# Neural-network predictions for possibly hypothetical materials

* amorphous Ta71Ge23Mn6 oxynitride with 20% N: ML-DFT-r2SCAN (remark: a learned potential made the glass) formation energy per atom (ΔE_f) -2.30 eV atom⁻¹
* SnSe₂ monolayer/Co(0001): ML-r²SCAN+rVV10 with HSE06 band edges (remark: this method failed a lab check) n-type Schottky barrier height 0.12 eV
* ZnInCrO₄ in #91: ML-r²SCAN+U and HSE06 optical dielectric constant 4.09
* NiAu2As2 in P-1: ML-r²SCAN+rVV10 E_form -0.05 eV atom⁻¹
* CoPt(100) deposited on SrCaSi(001): ML-r²SCAN+rVV10 (remark: this method failed a lab check) interfacial work of separation 2.95 J/m²
* BaHCl(001) contacted by FeCo(110): ML-r²SCAN+rVV10 with HSE06 band edges (remark: this method failed a lab check) n-type Schottky barrier height 1.77 eV
* amorphous MgO–Ta₂O₅ (95.3 mol% MgO, 4.7 mol% Ta₂O₅): ML-DFT-r2SCAN (remark: a learned potential made the glass) static dielectric constant 11.6
* ZnO(101̄0)–Re(0001) interface: ML-r²SCAN+rVV10 (remark: this method failed a lab check) interfacial work of separation 1.92 J/m²
* CaMg₂Zn₃ in #117: ML-DFT-r2SCAN Drude plasma energy ħΩ_p 6.00 eV
* LaHfPt₂Zn in #119: ML-DFT-r2SCAN Drude plasma energy ħΩ_p 3.74 eV
* KBePO4 in Pna21, C on O's site: ML-DFT-HSE06 (remark: further charges may be stable) ε(0/+) − E_v 3.99 eV
* YFeSiH in #129: ML-DFT-PBEsol estimated VBM–CBM gap 0.00 eV